Ti3Au/ZnTe(110) contact; ML-r2SCAN; interfacial energy σ 0.66 J/m²
I-42d ZnGeP2(100) on F-43m ZnTe(110); ML-r²SCAN+rVV10 (remark: this method failed a lab check); work of separation (WoS) 0.68 J/m²
Ga16P6Te7Se71 glass (at.%); ML-r2SCAN (remark: a learned potential made the glass); static relative permittivity εr 12.9
RhCr7O20 (P2/c, no. 13); ML-PBEsol; shear elastic modulus 26.7 GPa
NiGe(001) deposited on K2S3(010); ML-r²SCAN+rVV10 (remark: this method failed a lab check); work of separation (WoS) 0.99 J/m²
Sr2Ta2O7(010)/RbErS2(10-14), coincidence cell 2; ML-r²SCAN+rVV10 with HSE06 band edges (remark: 4f levels left out); barrier height for holes going from the film to the substrate -2.75 eV
Ca3V2O8(100)/PbS(100); ML-r²SCAN+rVV10 with HSE06 band edges; barrier height for holes going from the film to the substrate -3.55 eV
Ti3Tb4BaTeO15(0001) slab (P-31m, no. 162); ML-r2SCAN; surface energy σ 0.62 J/m²
H-doped Al at 650 K; ML-r2SCAN; free energy of grain boundary segregation -0.19 eV
metallic silver (P63/mmc, no. 194), Mo as a dilute alloying solute; ML-r2SCAN; enthalpy of dissolution of the solute from its elemental form 2.62 eV
amorphous As26Sb25Si15Te34; ML-r²SCAN+D3 (remark: a learned potential made the glass); formation energy E_f 0.06 eV/atom
La3Si2GeN3O6 (P1); ML-DD-r²SCANH; estimated VBM–CBM gap 5.72 eV